Estimated by a model fitted to DFT

Q: What does estimated r2SCAN+rVV10 give for cubic Sr3SnO(100)/cubic FeCo(110)?
A: The ideal work of separation is 2.1 J/m2.

Task: estimate the estimated r2SCAN+rVV10 result for cubic TbHg(110)/α-Ti3AlC2(0001).
Answer: ideal work of separation 3.1 J/m2

Q: What does estimated r2SCAN+rVV10 give for tetragonal CuAu(001)/zircon-type HfSiO4(110) (remark: this method failed a lab check: work of separation)?
A: The ideal work of separation is 1.2 J/m2.

Q: What does estimated r2SCAN+rVV10 give for AuCu3-type TmIn3(110)/cubic MgSe(100) (remark: this method failed a lab check: work of separation)?
A: The ideal work of separation is 0.8 J/m2.

Task: estimate the estimated r2SCAN+rVV10 result for tetragonal Pt3Ge(211)/hexagonal TaB2(0001).
Answer: ideal work of separation 4.9 J/m2

Q: What does estimated r2SCAN+rVV10 give for orthorhombic InPO4(011)/orthorhombic ZnGeN2(010)?
A: The ideal work of separation is 1.3 J/m2.

Q: What does estimated r2SCAN+rVV10 give for hexagonal Ti2AlC(0001)/orthorhombic La2TiO5(001) (remark: this method failed a lab check: work of separation)?
A: The ideal work of separation is 2.4 J/m2.

Q: What does estimated r2SCAN+rVV10 give for Rh(001) on Sr-ended SrVO3(001) (cubic perovskite structure) (remark: this method has passed no lab check, and failed one on pairs that react)?
A: The ideal work of separation is 1.4 J/m2.

Task: estimate the estimated r2SCAN+rVV10 result for tetragonal TeO2(100)/cubic Li2Te(111).
Answer: ideal work of separation 1.1 J/m2

Task: estimate the estimated r2SCAN+rVV10 result for MAX-phase Ti2GaN(10-10)/rhombohedral Bi(0001).
Answer: ideal work of separation 1 J/m2

Task: estimate the estimated r2SCAN+rVV10 result for fcc Co(100)/orthorhombic IrSi(011).
Answer: ideal work of separation 3.4 J/m2

Q: What does estimated r2SCAN+rVV10 give for orthorhombic Ca3VN3(010)/cubic Rb2Se(111)?
A: The ideal work of separation is 0.4 J/m2.